# A fitted model's guesses for possibly hypothetical materials

a-In0.45Mg0.39Ga0.08Zn0.08O1.265 was studied in ML-r2SCAN+rVV10 (remark: a learned potential made the glass), where its Young's modulus equals 114 GPa. a-Ni0.62Y0.21Mo0.03N0.14 was studied in ML-r2SCAN (remark: a learned potential made the glass; the modulus is about 15% above a fully relaxed glass's), where its Young's modulus equals 98 GPa.